# Estimates from a network trained on simulations for known or invented materials

ML-HSE06 + SOC run on Al0.4375Ga0.5625As/ZnS0.25Se0.625Te0.125 on Ge0.90625Sn0.09375(110) (remark: this method failed a lab check) finished: conduction band offset Ec(ZnS₀.₂₅Se₀.₆₂₅Te₀.₁₂₅) − Ec(Al₀.₄₃₇₅Ga₀.₅₆₂₅As) = -0.31 eV
ML-HSE06 + SOC run on Ge₀.₆₅₆₂₅Si₀.₃₄₃₇₅/Ge₀.₄₆₈₇₅Si₀.₅₃₁₂₅ on a (001) Si substrate (remark: this method failed a lab check) finished: conduction band offset Ec(Si₀.₅₃₁₂₅Ge₀.₄₆₈₇₅) − Ec(Si₀.₃₄₃₇₅Ge₀.₆₅₆₂₅) = -0.07 eV
ML-HSE06 + SOC run on GaSb/In₀.₆₂₅Al₀.₃₇₅P₀.₃₇₅Sb₀.₆₂₅ on a (110) In₀.₉₃₇₅Ga₀.₀₆₂₅As substrate (remark: this method failed a lab check) finished: conduction band offset Ec(In₀.₆₂₅Al₀.₃₇₅P₀.₃₇₅Sb₀.₆₂₅) − Ec(GaSb) = -0.04 eV
ML-HSE06 + SOC run on Ge₀.₂₁₈₇₅Si₀.₇₈₁₂₅/Si on a (001) Si₀.₅Ge₀.₅ substrate (remark: this method failed a lab check) finished: conduction band offset Ec(Si) − Ec(Si₀.₇₈₁₂₅Ge₀.₂₁₈₇₅) = -0.18 eV
ML-HSE06 + SOC run on Al₀.₂₅Ga₀.₇₅As₀.₉₃₇₅P₀.₀₆₂₅/Ge₀.₄₃₇₅Si₀.₅₆₂₅ on a (001) Si substrate (remark: this method failed a lab check) finished: conduction band offset Ec(Si₀.₅₆₂₅Ge₀.₄₃₇₅) − Ec(Al₀.₂₅Ga₀.₇₅As₀.₉₃₇₅P₀.₀₆₂₅) = -0.25 eV
ML-HSE06 + SOC run on Al₀.₃₁₂₅Ga₀.₆₈₇₅As₀.₀₆₂₅P₀.₉₃₇₅/MgSe on a (001) InP substrate (remark: this method failed a lab check) finished: conduction band offset Ec(MgSe) − Ec(Al₀.₃₁₂₅Ga₀.₆₈₇₅As₀.₀₆₂₅P₀.₉₃₇₅) = 0.56 eV
ML-HSE06 + SOC run on InP/In0.5Al0.125Ga0.375As on GaSb(001) (remark: this method failed a lab check) finished: conduction band offset Ec(In₀.₅Al₀.₁₂₅Ga₀.₃₇₅As) − Ec(InP) = -0.25 eV
ML-HSE06 + SOC run on Ga₀.₃₇₅Al₀.₆₂₅N/In₀.₁₈₇₅Al₀.₂₅Ga₀.₅₆₂₅N on a (0001) GaN substrate (remark: this method failed a lab check) finished: conduction band offset Ec(In₀.₁₈₇₅Al₀.₂₅Ga₀.₅₆₂₅N) − Ec(Al₀.₆₂₅Ga₀.₃₇₅N) = -0.98 eV
ML-HSE06 + SOC run on Ga₀.₈₇₅In₀.₁₂₅Sb/AlSb₀.₇₅As₀.₂₅ on a (001) GaSb substrate (remark: this method failed a lab check) finished: conduction band offset Ec(AlAs₀.₂₅Sb₀.₇₅) − Ec(In₀.₁₂₅Ga₀.₈₇₅Sb) = 0.36 eV
ML-HSE06 + SOC run on Ge/In₀.₆₂₅Al₀.₂₅Ga₀.₁₂₅As₀.₅P₀.₅ on a (001) In₀.₄₃₇₅Ga₀.₅₆₂₅P substrate (remark: this method failed a lab check) finished: conduction band offset Ec(In₀.₆₂₅Al₀.₂₅Ga₀.₁₂₅As₀.₅P₀.₅) − Ec(Ge) = 0.03 eV
ML-HSE06 + SOC run on Ge₀.₀₃₁₂₅Si₀.₉₆₈₇₅/Ge on a (001) Ge₀.₉Sn₀.₁ substrate (remark: this method failed a lab check) finished: conduction band offset Ec(Ge) − Ec(Si₀.₉₆₈₇₅Ge₀.₀₃₁₂₅) = 0.68 eV
ML-HSE06 + SOC run on GaSb/In₀.₉₃₇₅Ga₀.₀₆₂₅As₀.₄₃₇₅P₀.₅₆₂₅ on a (001) In₀.₅Al₀.₅As substrate (remark: this method failed a lab check) finished: conduction band offset Ec(In₀.₉₃₇₅Ga₀.₀₆₂₅As₀.₄₃₇₅P₀.₅₆₂₅) − Ec(GaSb) = -0.75 eV